Ba$_{3}$TlSe$_{4}$Br (space group I4/mcm, No. 140), Ba$_{Tl}$ defect, in the growth that favours it most / ML-r2SCAN+rVV10 with HSE06 band edges (remark: further charges may be stable) / defect formation energy of the +1 charge state for E$_{F}$ at the valence band edge 2.39 eV
BeGaAsTe (space group R3m), Be on Te's site, in the growth that favours it most / ML-r2SCAN+rVV10 with HSE06 band edges (remark: further charges may be stable) / defect formation energy of the +1 charge state for E$_{F}$ at the valence band edge 2.90 eV
AgCuZnSnSe4 (space group I-4), Sr on Ag's site, in the growth that favours it most / ML-r2SCAN+rVV10 with HSE06 band edges (remark: further charges may be stable) / defect formation energy of the +1 charge state for E$_{F}$ at the valence band edge 1.27 eV
HgCd$_{2}$Te$_{2}$Se (space group Cmc2$_{1}$, No. 36), Li$_{Cd}$ defect, in the growth that favours it most / ML-r2SCAN+rVV10 with HSE06 band edges (remark: further charges may be stable) / defect formation energy of the +1 charge state for E$_{F}$ at the valence band edge 1.18 eV
In$_{3}$PO$_{4}$ (space group P6$_{3}$, No. 173), C$_{O}$ defect, in the growth that favours it most / ML-r2SCAN with HSE06 band edges (remark: further charges may be stable) / defect formation energy of the +1 charge state for E$_{F}$ at the valence band edge 2.98 eV
PbO (space group P4/nmm, No. 129), Y$_{Pb}$ defect, in the growth that favours it most / ML-r2SCAN+rVV10 with HSE06 band edges (remark: further charges may be stable) / defect formation energy of the +1 charge state for E$_{F}$ at the valence band edge 0.61 eV
K$_{3}$Li$_{3}$HgAs$_{6}$ (space group R$\bar{3}$m, No. 166), K$_{Li}$ defect, in the growth that favours it most / ML-r2SCAN+rVV10 with HSE06 band edges (remark: further charges may be stable) / defect formation energy of the +1 charge state for E$_{F}$ at the valence band edge 1.07 eV
changchengite (BiIrS), F$_{S}$ defect, in the growth that favours it most / ML-r2SCAN with HSE06 band edges (remark: further charges may be stable) / defect formation energy of the +1 charge state for E$_{F}$ at the valence band edge 1.21 eV